Machine-learning estimates, not calculations

C on O's site next to W on Hf's site in monoclinic HfO2 in P21/c was studied in ML-estimated hybrid DFT (HSE06) (remark: shallow levels aren't counted), where its (-2/-1) thermodynamic transition level above the valence band edge equals 4.77 eV.